formula & space group & functional & mean electron mass [m_e] \\
\hline
KRbTe$_{2}$F$_{10}$ & Pnma & ML-r²SCAN & 2.2 \\
Rb$_{3}$Ca$_{2}$ZnF$_{9}$ & P$\bar{3}$m1 & ML-r²SCAN & 0.5 \\
C2H8INS & P21/c & ML-r²SCAN+rVV10 & 1.8 \\
TbYAl$_{3}$Ga$_{3}$C$_{6}$ & P2$_{1}$ & ML-r²SCAN & 0.6 \\
α-potassium aluminium hydride & - & ML-r²SCAN+rVV10 & 0.9 \\
LiAgPuS$_{3}$ & Cmcm & ML-r²SCAN & 8 \\
Fe$_{2}$Cu$_{2}$O$_{5}$ & C2/m & ML-r²SCAN & 5 \\
Na$_{18}$VCr$_{3}$Co$_{6}$O$_{27}$ & P$\bar{1}$ & ML-r²SCAN+U & 16 \\